Learned estimates of DFT results for materials that may not exist (not calculations).

We ran ML-r2SCAN+rVV10 on BiK2S4 (110) in P4/nnc (from the bulk band edges) and found that its ionization potential is 4.2 eV. We ran ML-r2SCAN+U on Tb7ScP8O24 (010) in P-1 (from the bulk band edges) (remark: 4f levels left out) and found that its ionization potential is 5.2 eV. We ran ML-r2SCAN+U on CaMnF5 (11-2) in C2/c (from the bulk band edges) and found that its ionization potential is 7.2 eV. When calcium selenide (210) in Fm-3m (from the bulk band edges) is calculated with ML-HSE06 hybrid DFT, the ionization potential is 5.2 eV. We ran ML-HSE06 hybrid DFT on antimony telluride (11-20) in P3m1 (from the bulk band edges) and found that its ionization potential is 4.7 eV. When the (210) surface of SrMg2FeH8 in P-43m (from the bulk band edges) is calculated with ML-HSE06 hybrid DFT, the ionization potential is 5.3 eV. When Lu3AlS6 (111) in Ia-3 (from the bulk band edges) is calculated with ML-r2SCAN meta-GGA, the ionization potential is 6.1 eV. When the (101) surface of Cs2MoO4 in Pnma (from the bulk band edges) is calculated with ML-r2SCAN meta-GGA, the ionization potential is 6.4 eV. When K6BaBr8 (111) in Fm-3m (from the bulk band edges) is calculated with ML-HSE06 hybrid DFT, the ionization potential is 6.8 eV. When Na3Ce2AgSe6 (010) in C2/m (from the bulk band edges) is calculated with ML-HSE06 hybrid DFT, the ionization potential is 5.3 eV. We ran ML-r2SCAN+rVV10 on CuIn5Te8 (210) in P-4 (from the bulk band edges) and found that its ionization potential is 5.2 eV. When KBe2B3O7 (31-1) in C2/c (from the bulk band edges) is calculated with ML-HSE06 hybrid DFT, the ionization potential is 8.0 eV.